Surrogate-model predictions for real and hypothetical materials (not simulated directly)

Within ML-RPBE, the (11-20) surface of Sc4RhF15 in R-3c is found to have a RPBE adsorption energy of C of 3.88 eV. La migration by the interstitial mechanism in La3YS6 in Ia-3 (charge: 3, path: the easiest) was studied in ML-r2SCAN on a learned potential's paths, where its migration energy ΔEm equals 1.23 eV. Within ML-r2SCAN+rVV10, a-(TeO2)0.857(Bi2O3)0.109(Al2O3)0.034 (remark: a learned potential made the glass) is found to have a Young's modulus of elasticity of 43.7 GPa. Within ML-r2SCAN meta-GGA, a neutral W vacancy defect in LuCuOW in No. 129 (W-rich limit) is found to have a defect formation energy of 1.57 eV. An O vacancy defect in SiWO4 in No. 88 (at the defect's most favorable μ limit) was studied in ML-r2SCAN with HSE06 band edges (remark: further charges may be stable), where its defect formation energy E^f for a mid-gap Fermi level equals 2.47 eV. Within ML-r2SCAN+rVV10 with HSE06 band edges, I4/mmm MoSi2(110) on R3m Sb2TeSe2(0001) (remark: this method failed a lab check) is found to have an n-type Schottky barrier height of -0.23 eV. La3CuSn3 in No. 12 was studied in ML-r2SCAN+rVV10, where its shear modulus equals 35.4 GPa. Within ML-r2SCAN with HSE06's shift, a-(P2O5)0.37(SiO2)0.507(GeO2)0.123 (remark: a learned potential made the glass; this method failed a lab check) is found to have a predicted optical band gap Eg from the Tauc plot of 6.29 eV. Within ML-r2SCAN meta-GGA, Cs2PdI2F4 in No. 139 is found to have a ΔHf of -1.90 eV/atom. SrRh2Al10 in Cmcm was studied in ML-r2SCAN meta-GGA, where its unscreened plasma frequency equals 2.72 eV. TiW3Si2 in No. 43 was studied in ML-r2SCAN meta-GGA, where its ΔHf equals -0.35 eV/atom. the Mg3Ag2 (2 1 0) surface in No. 139 was studied in ML-r2SCAN meta-GGA, where its surface energy per unit area equals 0.96 J/m². amorphous Ta42Cu24Al20Hf14 oxide was studied in ML-r2SCAN with HSE06's shift (remark: a learned potential made the glass; this method failed a lab check), where its predicted optical band gap Eg from the Tauc plot equals 4.43 eV. Within ML-r2SCAN+rVV10 with HSE06 band edges, a Ga vacancy defect in LiGaSeS in No. 9 (at the defect's most favorable μ limit) (remark: further charges may be stable) is found to have a defect formation energy E^f for a mid-gap Fermi level of 2.47 eV. ZnSe/ZnS0.25Se0.75 on GaAs(001) was studied in ML-HSE06 + spin-orbit coupling (remark: this method failed a lab check), where its conduction-band edge of the second layer above that of the first layer equals 0.02 eV. Sn(100) in contact with TiB(101) was studied in ML-r2SCAN+rVV10 (remark: this method failed a lab check), where its separation work equals 2.28 J/m².